Surrogate-model predictions

The O_{N}–Ta_{Al} complex in wurtzite AlN was studied in estimated DFT-HSE06, where its binding energy (positive if they attract) (Fermi level at the valence band's top) equals -1.51 eV.
The Si_{Al}–Na_{i} complex in theta-Al2O3 was studied in surrogate DFT-HSE06, where its binding energy (positive if they attract) (Fermi level at mid-gap) equals -0.45 eV.
The La_{Hf}–V_{Hf} complex in monoclinic HfO2 was studied in surrogate DFT-HSE06, where its binding energy (positive if they attract) (between neutral defects) equals 1.35 eV.
The Te_{N}–Ti_{Si} complex in β-Si3N4 was studied in ML-predicted DFT-HSE06, where its binding energy (positive if they attract) (Te_N(-1) + Ti_Si(-1) → Te_N–Ti_Si(-2)) equals 0.78 eV.
The As_{Hf}–Be_{i} complex in ordered Hf0.5Zr0.5O2 (Pc) (an ordered alloy) was studied in estimated DFT-HSE06, where its binding energy (positive if they attract) (between neutral defects) equals 2.42 eV.
As on N's site next to F on N's site in wurtzite GaN (P63mc) was studied in ML-estimated DFT-HSE06, where its binding energy (positive if they attract) (Fermi level at mid-gap) equals 0.21 eV.
Within ML-predicted DFT-HSE06, the Zr_{Ti}–H_{i} complex in rutile TiO2 (P42/mnm) is found to have a binding energy (positive if they attract) (Fermi level at the host's own trapped hole's level) of -0.08 eV.
Within ML-estimated DFT-HSE06, S on Ge's site next to interstitial C in zinc-blende SiGe (F-43m) (an ordered alloy) is found to have a binding energy (positive if they attract) (between neutral defects) of 2.4 eV.
Within ML-predicted DFT-HSE06, the Mo_{Sn}–Y_{Sn} complex in alpha-SnO is found to have a binding energy (positive if they attract) (Fermi level at the conduction band's bottom) of 0.16 eV.
Within ML-DFT-HSE06, the Se_{O}–H_{i} complex in bixbyite Y2O3 is found to have a binding energy (positive if they attract) (between neutral defects) of 0.55 eV.
Within ML-predicted DFT-HSE06, As on Si's site next to Te on C's site in 4H-SiC (P63mc) is found to have a binding energy (positive if they attract) (As_Si(+1) + Te_C(0) + e⁻ → As_Si–Te_C(0)) of 0.55 eV.
Within estimated DFT-HSE06, the Ag_{Ge}–Si_{Ge} complex in diamond-cubic Ge (Fd-3m) is found to have a binding energy (positive if they attract) (Ag_Ge(0) + Si_Ge(0) → Ag_Ge–Si_Ge(0)) of 0.03 eV.
A vacancy of Si next to interstitial F in alpha-quartz SiO2 (P3221) was studied in ML-estimated DFT-HSE06, where its binding energy (positive if they attract) (v_Si(-4) + F_i(-1) → v_Si–F_i(-5)) equals -1.56 eV.
Within ML-DFT-HSE06, the La_{Sc}–Si_{O} complex in cubic Sc2O3 is found to have a binding energy (positive if they attract) (La_Sc(0) + Si_O(0) → La_Sc–Si_O(0)) of 0.49 eV.
Within estimated DFT-HSE06, the N_{Sb}–Be_{i} complex in zinc-blende GaSb (F-43m) is found to have a binding energy (positive if they attract) (N_Sb(0) + Be_i(+2) → N_Sb–Be_i(+2)) of 0.44 eV.
Within ML-DFT-HSE06, the I_{O}–Zn_{Sn} complex in tetragonal rutile SnO2 is found to have a binding energy (positive if they attract) (I_O(+1) + Zn_Sn(0) → I_O–Zn_Sn(+1)) of 2.66 eV.
Within ML-DFT-HSE06, the Mg_{Ge}–Mn_{i} complex in α-quartz GeO2 (P3121) is found to have a binding energy (positive if they attract) (Mg_Ge(0) + Mn_i(+2) → Mg_Ge–Mn_i(+2)) of 1.72 eV.
Mo on In's site next to Si on In's site in bixbyite In2O3 (Ia-3) was studied in ML-estimated DFT-HSE06, where its binding energy (positive if they attract) (Fermi level at mid-gap) equals -0.2 eV.
Within ML-estimated DFT-HSE06, antisite zinc on the oxygen sublattice next to an interstitial vanadium atom in InGaZnO4 (P2/m) (an ordered alloy) is found to have a binding energy (positive if they attract) (Zn_O(+4) + vanadium_i(+3) → Zn_O–vanadium_i(+7)) of -1.92 eV.
The Ga_{B}–Re_{B} complex in hexagonal BN was studied in estimated DFT-HSE06, where its binding energy (positive if they attract) (Ga_B(0) + Re_B(+1) → Ga_B–Re_B(+1)) equals 0.41 eV.
The Mg_{La}–N_{i} complex in hexagonal La2O3 was studied in ML-estimated DFT-HSE06, where its binding energy (positive if they attract) (Mg_La(-1) + N_i(+2) → Mg_La–N_i(+1)) equals 1.15 eV.
The As_{S}–Co_{i} complex in molybdenite (MoS2) (P63/mmc) was studied in surrogate DFT-HSE06, where its binding energy (positive if they attract) (between neutral defects) equals 1.47 eV.
The Ga_{i}–O_{i} complex in monoclinic Ga2O3 was studied in surrogate DFT-HSE06, where its binding energy (positive if they attract) (Ga_i(+3) + O_i(-2) → Ga_i–O_i(+1)) equals 3.6 eV.
Within ML-estimated DFT-HSE06, the Se_{Si}–Be_{i} complex in diamond cubic Si is found to have a binding energy (positive if they attract) (Se_Si(0) + Be_i(0) → Se_Si–Be_i(0)) of 0.87 eV.
Within ML-DFT-HSE06, Al on Ga's site next to S on As's site in zinc-blende GaAs (F-43m) is found to have a binding energy (positive if they attract) (Al_Ga(0) + S_As(+1) → Al_Ga–S_As(+1)) of 0.07 eV.